## Sr$_3$ScIrO$_6$ (R$\bar{3}$c)
ML-r2SCAN results
Debye temperature of the mean phonon frequency: 582 K

## FeTa$_2$O$_4$ (I4$_1$/a)
ML-HSE06 results
electronic polarisability: 13.1 Å³ per formula unit